## AgIn2N4P [Pmn2_1, no. 31]
ML-DFT-r2SCAN results
formation energy: -0.20 eV/atom

## GaIr2Mn4Pt [Imm2, no. 44]
ML-DFT-r2SCAN results
formation energy: -0.50 eV/atom

## Mn5Mo5Si6 [P-3m1, no. 164]
ML-DFT-r2SCAN results
formation energy: -0.34 eV/atom

## Rh2Ru3Ti [P2/c, no. 13]
ML-DFT-r2SCAN results
formation energy: -0.27 eV/atom

## BeLi5N4Pa [C2/c, no. 15]
ML-DFT-r2SCAN results
formation energy: -1.05 eV/atom

## Ga2S4Zn [P-42m, no. 111]
ML-r2SCAN+rVV10 results
formation energy: -0.88 eV/atom

## AlLi3P4Sr3 [P6_3mc, no. 186]
ML-r2SCAN+rVV10 results
formation energy: -1.14 eV/atom

## BaSbSe2 [P2_1, no. 4]
ML-r2SCAN+rVV10 results
formation energy: -1.31 eV/atom

## La6SnN8 [Fm-3m]
ML-DFT-r2SCAN results
formation energy: -1.07 eV/atom

## Ag3Bi2 [Ibam]
ML-r2SCAN+rVV10 results
formation energy: 0.13 eV/atom

## Al4CdSb4Te [I-4, no. 82]
ML-DFT-r2SCAN results
formation energy: -0.28 eV/atom

## Se8Y5 [P6_3/mmc, no. 194]
ML-DFT-r2SCAN results
formation energy: -2.00 eV/atom